Values estimated by a neural network for materials that may not exist

We ran ML-r2SCAN with HSE06 band edges on the Se_S defect in monoclinic ordered CaSe0.25S0.75 [P2/c] (at the chemical potential limit most favorable to the defect) (remark: further charges may be stable) and found that its formation energy ΔEf with the Fermi level at the center of the bandgap is 0.02 eV.
When the InGaAs (In content 75%)/In0.1875Al0.8125As0.8125Sb0.1875 interface, strained to InP (001) is calculated with ML-HSE06 + spin-orbit coupling (remark: this method failed a lab check), the electron barrier from In0.75Ga0.25As into In0.1875Al0.8125As0.8125Sb0.1875 is 0.99 eV.
We ran ML-r²SCAN on tetragonal Mg7Bi3O2 [I4/mmm] and found that its ρ(300 K) is 57 μΩ cm.
When AcAgMgTe3 [P21/m] is calculated with ML-r2SCAN+rVV10, the hole effective mass is 0.60 m_e.